Surrogate-model predictions

compound  theory  work of separation [J m⁻²]
Fm-3m Au(100) on Pnnm NiSb2(110)  ML-estimated r²SCAN+rVV10  2.14